Surrogate-model predictions

cubic FeCo(110) on tetragonal Ti₅Se₄(110) / surrogate r2SCAN+rVV10 / W_sep: 2.2 J/m^2
hexagonal LaCu₂(0001) on hexagonal V₂AlC(0001) / surrogate r2SCAN+rVV10 / W_sep: 3.7 J/m^2